Rough figures, taken from calculations and perturbed at random

Within approximate r2SCAN, N_i in the +3 charge state in LiTaO3 (R3c) (rhombohedral) is found to have a migration barrier (within the (0 0 1) plane) of 1.17 eV. Within approximate HSE06, C at a site normally held by N with the V_N defect as its nearest neighbour in beta-Si3N4 (P63/m) is found to have a +2/0 ionization level above the VBM of 1.19 eV. Interstitial Be atoms carrying total charge +2 in ZnO (P63mc) (wurtzite) was studied in approximate HSE06, where its hopping barrier for long-range diffusion (within the (0 0 1) plane) equals 0.56 eV. A complex of an Al atom occupying a Zr site and C in place of one O atom in monoclinic ZrO2 was studied in approximate HSE06, where its (+3/+2) level measured from the valence band maximum equals 3.28 eV. Mobile interstitial Ti in charge state +2 in ZnTe (F-43m) (zinc-blende, unpaired electrons: 2) was studied in approximate r2SCAN, where its diffusion barrier (in all three dimensions) equals 0.89 eV. A nearest-neighbor pair of a Li_Ga substitution and indium in place of one gallium atom in wurtzite GaN was studied in approximate HSE06, where its binding energy (positive if they attract) (In_Ga(0) + Li_Ga(-1) → In_Ga–Li_Ga(-1)) equals -0.11 eV. Within approximate HSE06, a single Nb atom replacing W paired with N occupying one S site at nearest-neighbour distance in tungstenite (WS2) (P63/mmc) is found to have a E(-1/-2) − E_VBM of 1.04 eV. Within approximate HSE06, zirconium on the aluminum site beside a titanium atom occupying an aluminum site in w-AlN is found to have an energy lowering upon pairing, Ti_Al(-1) + Zr_Al(-1) → Ti_Al–Zr_Al(-2) of 0.88 eV. Si on C's site next to interstitial N in 4H-SiC was studied in approximate HSE06 (remark: Si_C–N_i(0) is lower with its parts further apart; Si_C–N_i can rearrange into a lower defect; N_i can rearrange into a lower defect), where its binding energy of the neutral pair equals 0.29 eV. Within approximate HSE06, La on Zr's site next to a vacancy of O in HfZrO4 (Pc) (an ordered alloy) is found to have a transition level above valence band (+1/0) of 3.65 eV. Ta occupying one Sn site directly beside the Sn vacancy in rutile SnO2 was studied in approximate HSE06 (remark: Ta_Sn–v_Sn(+1) can rearrange into a lower defect; the host may rearrange around Ta_Sn–v_Sn(+1); the host may rearrange around Ta_Sn–v_Sn(0); Ta_Sn–v_Sn can rearrange into a lower defect), where its ε(+1/0) referenced to the valence band edge equals 1.05 eV. Within approximate HSE06, the As_C-C_i complex in diamond is found to have an equilibrium binding energy at the valence band's top of 0.38 eV.